Engel's salt (KMgH9C2O10) was studied in ML-r²SCAN+U shifted to the HSE06 gap, where its direct absorption edge (α = 1 μm⁻¹) equals 7.84 eV.

trigonal ZnIH (space group P3m1, #156) was studied in ML-r²SCAN+rVV10 shifted to the HSE06 gap, where its direct absorption edge (α = 1 μm⁻¹) equals 3.88 eV.

orthorhombic CaO2 (space group Pbca, #61) was studied in ML-r²SCAN+rVV10 shifted to the HSE06 gap, where its direct absorption edge (α = 1 μm⁻¹) equals 5.56 eV.

triclinic Mg3CdHgSeS4 (space group P-1, #2) was studied in ML-r²SCAN shifted to the HSE06 gap, where its direct absorption edge (α = 1 μm⁻¹) equals 2.61 eV.

Within ML-r²SCAN+U shifted to the HSE06 gap, Rb3As3O8 (space group P-3m1) is found to have a direct absorption edge (α = 1 μm⁻¹) of 5.21 eV.

Within ML-r²SCAN+U shifted to the HSE06 gap, monoclinic BaNbGaMoO8 (space group P21/c, #14) is found to have a direct absorption edge (α = 1 μm⁻¹) of 4.53 eV.

monoclinic Ba5Rh2O9(O2) (space group C2/c, #15) was studied in ML-r²SCAN shifted to the HSE06 gap, where its direct absorption edge (α = 1 μm⁻¹) equals 1.76 eV.

RaCr(AsO4)2 (space group C2/m) was studied in ML-r²SCAN+U shifted to the HSE06 gap, where its direct absorption edge (α = 1 μm⁻¹) equals 2.44 eV.

tetragonal Ra2HfSe2Te2 (space group I4/mmm, #139) was studied in ML-r²SCAN+rVV10 shifted to the HSE06 gap, where its direct absorption edge (α = 1 μm⁻¹) equals 1.28 eV.

Within ML-r²SCAN shifted to the HSE06 gap, triclinic RbEr12Tl3Si4S28 (space group P-1, #2) is found to have a direct absorption edge (α = 1 μm⁻¹) of 3.44 eV.

monoclinic Bi2MoO4(TeO3)2 (space group C2/c, #15) was studied in ML-r²SCAN+rVV10 shifted to the HSE06 gap, where its direct absorption edge (α = 1 μm⁻¹) equals 3.68 eV.

Within ML-r²SCAN+rVV10 shifted to the HSE06 gap, tetragonal Fr3Cd2Cl7 (space group I4/mmm, #139) is found to have a direct absorption edge (α = 1 μm⁻¹) of 4.42 eV.

monoclinic Rb6La6ZrMn2S18 (space group C2/m, #12) was studied in ML-r²SCAN+rVV10 shifted to the HSE06 gap, where its direct absorption edge (α = 1 μm⁻¹) equals 1.13 eV.

Within ML-r²SCAN+rVV10 shifted to the HSE06 gap, trigonal CaTc2O8 (space group P-3m1, #164) is found to have a direct absorption edge (α = 1 μm⁻¹) of 4.62 eV.

Within ML-r²SCAN+U shifted to the HSE06 gap, monoclinic NaCaCoF6 (space group C2/c, #15) is found to have a direct absorption edge (α = 1 μm⁻¹) of 4.20 eV.

Tl3NaO2F2 (space group Cmmm) was studied in ML-r²SCAN shifted to the HSE06 gap, where its direct absorption edge (α = 1 μm⁻¹) equals 2.43 eV.